* Cu7BaCs3S6 in C2/m, monoclinic: ML-r2SCAN meta-GGA mean electron effective mass 0.51 m_e
* Os3FeLa5O16 in P-1, triclinic: ML-r2SCAN+U mean electron effective mass 5.6 m_e
* Sc3H13C9BrO3 in I-42d, tetragonal: ML-r2SCAN+rVV10 mean electron effective mass 8.5 m_e
* K2Si4O9 in P-421m: ML-r2SCAN+rVV10 mean electron effective mass 0.53 m_e